Estimated by a model fitted to DFT

surrogate r²SCAN+rVV10 run on trigonal La2O3 (0001)/hexagonal Si3N4 (0001) finished: work of interfacial separation = 3.2 J/m^2
surrogate r²SCAN+rVV10 run on P63mc BeO(10-10) on Pnma SnS(100) finished: work of interfacial separation = 0.5 J/m^2
surrogate r²SCAN+rVV10 run on bcc Mo (111)/hexagonal Ru7B3 (0001) finished: work of interfacial separation = 5.6 J/m^2
surrogate r²SCAN+rVV10 run on Fm-3m CeO2(111) on R-3m Ba2NF(01-12) finished: work of interfacial separation = 0.8 J/m^2